* Ba2TmInSe5 [C2221], Se on In's site, in the growth that favours it most: ML-r²SCAN+rVV10 with HSE06 band edges (remark: further charges may be stable) E_form (EF at midgap) 1.04 eV
* CaSrSi [Pnma], H in an interstitial position, in the growth regime where the defect forms most readily: ML-r²SCAN with HSE06 band edges (remark: further charges may be stable) E_form (EF at midgap) 0.55 eV
* Ga4CdSb4Se [R3m], Cd-site In, in the growth regime where the defect forms most readily: ML-r²SCAN+rVV10 with HSE06 band edges (remark: further charges may be stable) E_form (EF at midgap) 0.38 eV
* ordered Hf0.5Ti0.5O2 [P2/c], O-site N, in the growth regime where the defect forms most readily: ML-r²SCAN with HSE06 band edges (remark: further charges may be stable) E_form (EF at midgap) 1.95 eV
* YPO4 [Cmcm], P on Y's site, in the growth that favours it most: ML-r²SCAN with HSE06 band edges (remark: further charges may be stable) E_form (EF at midgap) 2.37 eV
* tetragonal TiMg2O4, Mg-site Al, in the growth regime where the defect forms most readily: ML-r²SCAN with HSE06 band edges (remark: further charges may be stable) E_form (EF at midgap) -1.43 eV
* Mg3Se2S [P63/mmc], S-site Si, in the growth regime where the defect forms most readily: ML-r²SCAN+rVV10 with HSE06 band edges (remark: further charges may be stable) E_form (EF at midgap) 2.66 eV
* TaIn2O5 [Pc], In-site Pm, in the growth regime where the defect forms most readily: ML-r²SCAN with HSE06 band edges (remark: further charges may be stable) E_form (EF at midgap) 0.54 eV
* ordered Hg0.5Cd0.5Se [P-4m2], Cu in an interstitial position: an ML model of the study of a defect (r²SCAN+rVV10, against HSE06's band edges) (remark: further charges may be stable) defect formation energy (DFE) with EF at the center of the band gap, under defect-favoring growth conditions 0.23 eV
* TiMg3BeN4 [Cm], N-site S, in the growth regime where the defect forms most readily: ML-r²SCAN with HSE06 band edges (remark: further charges may be stable) E_form (EF at midgap) 0.78 eV
* FrK2Sb [Fm-3m], Sb vacancy, in the growth that favours it most: ML-r²SCAN+rVV10 with HSE06 band edges (remark: further charges may be stable) E_form (EF at midgap) 0.74 eV
* Sc2O3 [Ia-3], Mn on Sc's site, in the growth that favours it most: ML-r²SCAN with HSE06 band edges (remark: further charges may be stable) E_form (EF at midgap) 0.38 eV
* Mg2SiAsP5 [P2/c], C on As's site, in the growth that favours it most: ML-r²SCAN with HSE06 band edges (remark: further charges may be stable) E_form (EF at midgap) 2.32 eV
* Li4Ge5O12 [P-1], Li-site Rh, in the growth regime where the defect forms most readily: ML-r²SCAN with HSE06 band edges (remark: further charges may be stable) E_form (EF at midgap) 1.18 eV
* Sr2MgMoO6 [I4/m], Na on Sr's site, in the growth that favours it most: ML-r²SCAN with HSE06 band edges (remark: further charges may be stable) E_form (EF at midgap) 0.97 eV
* CsPrTe2 [Fd-3m], Nd on Pr's site, in the growth that favours it most: ML-r²SCAN+rVV10 with HSE06 band edges (remark: further charges may be stable) E_form (EF at midgap) -0.04 eV
* SrZr4(AsO4)6 [R-3], F on O's site, in the growth that favours it most: ML-r²SCAN with HSE06 band edges (remark: further charges may be stable) E_form (EF at midgap) 1.05 eV
* ordered Sr0.5Ca0.5SnF6 [R-3], F-site vacancy, in the growth regime where the defect forms most readily: ML-r²SCAN with HSE06 band edges (remark: further charges may be stable) E_form (EF at midgap) 0.36 eV
* InBi25O39 [P1], Bi interstitial, in the growth regime where the defect forms most readily: ML-r²SCAN with HSE06 band edges (remark: further charges may be stable) E_form (EF at midgap) 1.72 eV
* V2U2ZnKO12 [C2/c], O-site N: an ML model of the study of a defect (r²SCAN, against HSE06's band edges, with one trapped carrier's self-interaction removed) (remark: further charges may be stable) defect formation energy (DFE) with EF at the center of the band gap, under defect-favoring growth conditions 3.16 eV
* ordered ZnSe0.25S0.75 [P-43m], Cu in an interstitial position, in the growth regime where the defect forms most readily: ML-r²SCAN with HSE06 band edges (remark: further charges may be stable) E_form (EF at midgap) 1.43 eV
* CdAs2 [I4122], Mg on As's site, in the growth that favours it most: ML-r²SCAN+rVV10 with HSE06 band edges (remark: further charges may be stable) E_form (EF at midgap) 1.83 eV
* Zn2Sr2O2SeS [P3m1], O-site N, in the growth regime where the defect forms most readily: ML-r²SCAN with HSE06 band edges (remark: further charges may be stable) E_form (EF at midgap) 2.98 eV
* Tb3ONSe2 [C2/m], H in an interstitial position: an ML model of the study of a defect (r²SCAN, against HSE06's band edges) (remark: further charges may be stable) defect formation energy (DFE) with EF at the center of the band gap, under defect-favoring growth conditions 0.48 eV
* MgCu2SiS4 [I-42m], Si-on-Mg antisite defect, in the growth regime where the defect forms most readily: ML-r²SCAN with HSE06 band edges (remark: further charges may be stable) E_form (EF at midgap) 2.44 eV
* NbCuO3 [C2/m], Cu-site Mg, in the growth regime where the defect forms most readily: ML-r²SCAN with HSE06 band edges (remark: further charges may be stable) E_form (EF at midgap) 0.97 eV
* Hf3O3N2 [Cmc21], Sb on Hf's site, in the growth that favours it most: ML-r²SCAN with HSE06 band edges (remark: further charges may be stable) E_form (EF at midgap) 2.60 eV
* CaAl2Se4 [Fddd], interstitial Se, in the growth that favours it most: ML-r²SCAN with HSE06 band edges (remark: further charges may be stable) E_form (EF at midgap) 0.93 eV
* InZnAgSe3 [Cm], In-site vacancy, in the growth regime where the defect forms most readily: ML-r²SCAN+rVV10 with HSE06 band edges (remark: further charges may be stable) E_form (EF at midgap) 1.81 eV
* AgLaCdTe3 [P21/m], Te-site F, in the growth regime where the defect forms most readily: ML-r²SCAN+rVV10 with HSE06 band edges (remark: further charges may be stable) E_form (EF at midgap) 1.77 eV
* GeS2 [Fdd2], Br on S's site, in the growth that favours it most: ML-r²SCAN+rVV10 with HSE06 band edges (remark: further charges may be stable) E_form (EF at midgap) 1.15 eV
* BePO2N [Cc], In on P's site, in the growth that favours it most: ML-r²SCAN with HSE06 band edges (remark: further charges may be stable) E_form (EF at midgap) 4.22 eV